Estimates, from a fitted model

ML-estimated relative permittivity:
BaPO3Br = 8.5
Li8Ni4Sn2PtO14 = 11.4
BaGd2Cr2SnS8 = 22.6
Ca2CoGe2O7 = 12.4
KNaSiCr3HO8 = 9.3
AlMnO3 (aluminum manganese oxide) = 12.5
Ho3Ga5S12 = 12.3
pyrochlore Zr2Tb2O7 = 34.8
KRbNaInMo3O12 = 7.2
K0.94Rb0.06ClO4 = 6.1
Pr2Ti2O7 = 37.5
ScMg4Ga3O10 (scandium magnesium gallium oxide) = 10.2
Fe1.6B0.4O3 = 17.9
Ba4Hf0.3Zr2.7PdO12 = 28.9
Cs4Ce3Ge4 (cesium cerium germanide) (space group Immm, #71) = 16.8
RhPO4 = 6.8